# Properties predicted by machine learning for possibly hypothetical materials

ML-DFT (r2SCAN) gives Pt8 Re1 Ru2 (#12) an enthalpy of formation of -0.05 eV/atom.

ML-DFT (r2SCAN) gives ScAl2N3 (P63/mmc) (remark: without LO-TO splitting) a highest optical phonon frequency at Γ of 807 cm-1.

ML-r²SCAN with HSE06 band edges gives As(Si) in sodium monosilicide (#15) (remark: further charges may be stable) a (+/0) level relative to the valence band maximum of 1.00 eV.

ML-DFT (r2SCAN) gives Ga2Ge2O7 (P21) a conduction-band effective mass of 0.33 m_0.

ML-DFT (r2SCAN) gives Ag4 Al1 Yb1 (#216) a ħω_p of 4.25 eV.

ML-hybrid DFT (HSE06) predicts that interstitial F in CsThF5 (Cmce) (remark: further charges may be stable) has a (+/0) level relative to the valence band maximum of 0.84 eV.

ML-r²SCAN+rVV10, quasi-harmonic to first order predicts that Ba3SrCd8P8 (Cm) has an αV/3 at room temperature (r2SCAN) of 13.1 ppm/°C.

ML-r²SCAN+rVV10 predicts that Ge1 In1 S3 (#162) has a direction-averaged phonon thermal conductivity of the isotopically pure crystal at room temperature from the Boltzmann transport equation with r2SCAN of 5.6 W/m·K.

ML-r²SCAN+rVV10 predicts that O5 Ti6(021) (#12) has a vacuum work function of 3.17 eV.

ML-r²SCAN+U and HSE06 predicts that Ni5 O7 Si1 (#160) has a high-frequency dielectric constant of 4.17.

ML-DFT (r2SCAN) gives Sb3 Y4 Zn1 (#25) a shear modulus μ of 40.7 GPa.

ML-r²SCAN+rVV10 with HSE06 band edges predicts that P63/mmc Zn(0001) on R-3m AgInO2(01-12) (remark: this method failed a lab check) has a Schottky barrier to the conduction band of -0.06 eV.

ML-r²SCAN+rVV10 with HSE06 band edges gives K(Ba) in ordered BaSe0.5S0.5 (#166) (in the growth regime where the defect forms most readily) (remark: further charges may be stable) an E_form (EF at midgap) of 0.00 eV.

ML-r²SCAN0 predicts that GaYO2(O2) (P21/m) has a high-frequency dielectric constant of 3.21.

ML-DFT-PBEsol predicts that As11 Ge5 Hf4 Se4 Zn4 (#111) has an electrical resistivity at 300 K of 45.7 uOhm cm.

ML-hybrid DFT (HSE06) gives Ca9 F14 O2 (#147) a high-frequency dielectric constant of 2.22.

ML-r²SCAN+rVV10 gives amorphous Zr79N21 at 2.586 g/cm³ (remark: a learned potential made the glass) a Young's modulus of 123 GPa.

ML-r²SCAN0 gives B2 Be1 O4 (#122) a high-frequency dielectric constant of 2.83.

ML-r²SCAN+rVV10 predicts that Be2 Bi1 Cl8 Cs1 (#148) has a conduction-band effective mass of 3.8 m_0.

ML-DFT (r2SCAN) gives the Cu host with Tl solute at T = 400 K a segregation free energy at grain boundaries (ΔF_seg) of -0.77 eV.

ML-r²SCAN with HSE06 band edges gives interstitial Se in PtSe (P42/mmc) (in the growth that favours it most) (remark: further charges may be stable) an E_form (EF at midgap) of 3.14 eV.

ML-DFT (r2SCAN) gives Al9 Mg3 Ru4 Y8 (#194) a predicted band gap Eg of 0.00 eV.

ML-hybrid DFT (HSE06) predicts that molybdenum(VI) nitride trichloride (#2) has a predicted band gap Eg of 2.79 eV.

ML-DFT (r2SCAN) gives Ca1 N4 Ti3(10-17) (#166) an E_surf of 1.48 J/m².

ML-r²SCAN+U+rVV10 predicts that Br6 Hf1 V1 (#162) has a conduction-band effective mass of 3.1 m_0.

ML-DFT (r2SCAN) gives a film of crystalline Mo3TiN4 on SiO2 (remark: a learned potential made the glass; this method failed a lab check) an eWF of 3.70 eV.

ML-DFT (r2SCAN) gives Sr6Nb(CN2)2N3 (P21212) a hole effective mass of 7.5 m_0.

ML-r²SCANh predicts that Li2 Mg1 Sn2 Te4 (#160) (remark: without LO-TO splitting) has a highest optical phonon frequency at Γ of 327 cm-1.

ML-r²SCAN+rVV10 predicts that Bi2O3-La2O3 glass (28 mol% La2O3, balance Bi2O3) (remark: a learned potential made the glass) has a mass density of 7.58 g/cc.

ML-DFT (r2SCAN) predicts that V(N)^{0} in Hf5 N2 Zr6 (#59) (N-rich growth conditions) has a formation energy of 4.16 eV.

ML-DFT (r2SCAN) gives Te0.79La0.21O1.57N0.21 glass (remark: a learned potential made the glass) a predicted band gap including tail states of 2.34 eV.

ML-DD-RSH-CAM predicts that interstitial Co in AuAsS4 (P-1) (remark: further charges may be stable) has a (+/0) level relative to the valence band maximum of 1.44 eV.